Predictions of a model fitted to DFT for materials that may not exist (not first-principles results).

We ran ML-hybrid DFT (HSE06) on Al_Zr in Ba₆CaZr(BO₃)₆ [R-3] (remark: further charges may be stable) and found that its (0/−) CTL above the VBM is 0.71 eV. We ran ML-DD-RSH-CAM on Hᵢ in Cu₂WO₄ (copper tungsten oxide) [P-1] (remark: further charges may be stable) and found that its (0/−) CTL above the VBM is 2.85 eV. When Se on Si's site in Si3N4 [P31c] is calculated with ML-hybrid DFT (HSE06) (remark: further charges may be stable), the (0/−) CTL above the VBM is 3.41 eV. We ran ML-hybrid DFT (HSE06) on Brᵢ in CaCd₃Br₈ (calcium cadmium bromide) [R-3m] (remark: further charges may be stable) and found that its (0/−) CTL above the VBM is 2.01 eV. We ran ML-r2SCAN with HSE06 band edges on Mg_Lu in BaLaLuO₄ (barium lanthanum lutetium oxide) [Pca2₁] (remark: further charges may be stable) and found that its (0/−) CTL above the VBM is 0.93 eV. We ran ML-DD-RSH-CAM on Ba_Cs in CsBa₂US₅ (cesium barium uranium sulfide) [Immm] (remark: further charges may be stable) and found that its (0/−) CTL above the VBM is 2.96 eV. When Hᵢ in Mg₃MoN₄ (magnesium molybdenum nitride) [Pmn2₁] is calculated with ML-DD-RSH-CAM (remark: further charges may be stable), the (0/−) CTL above the VBM is 3.93 eV. We ran ML-hybrid DFT (HSE06) on Sb_Ge in MgGeO₃ [C2/c] (remark: further charges may be stable) and found that its (0/−) CTL above the VBM is 3.59 eV. When P_S in Na₃TaS₄ (sodium tantalum sulfide) [P-43m] is calculated with ML-r2SCAN+rVV10 with HSE06 band edges (remark: further charges may be stable), the (0/−) CTL above the VBM is 2.05 eV. When N_Ga in Zn₂GaPN₄ [I-4] is calculated with ML-r2SCAN with HSE06 band edges (remark: further charges may be stable), the (0/−) CTL above the VBM is 2.34 eV. We ran ML-DD-RSH-CAM on Cl_O in Ba₃ZnPtO₆ (barium zinc platinum oxide) [R-3c] (remark: further charges may be stable) and found that its (0/−) CTL above the VBM is 3.46 eV. When C on As's site in FeAs4 [C2221] is calculated with ML-hybrid DFT (HSE06) (remark: further charges may be stable), the (0/−) CTL above the VBM is 0.74 eV.